LaScO3/SrSnO3 on SrTiO3(001) by an ML model of a dielectric-dependent hybrid with spin–orbit coupling (remark: this method failed a lab check) → valence band step from the second layer to the first layer 0.8 eV
SrMg2Au4 in I4/mmm, (111) surface by ML-r2SCAN meta-GGA → workfunction 3.5 eV
monolayer PdSe2 on Re(0001) by ML-r2SCAN+rVV10 with HSE06 band edges (remark: this method failed a lab check) → n-type barrier height 1.1 eV
BaNiCo$_{3}$O$_{8}$ in R$\bar{3}$m, No. 166, neutral O monovacancy ($\mathrm{V_{O}}$), O-rich by ML-DFT (PBEsol) → defect formation enthalpy ΔH$_{f}$ 1.8 eV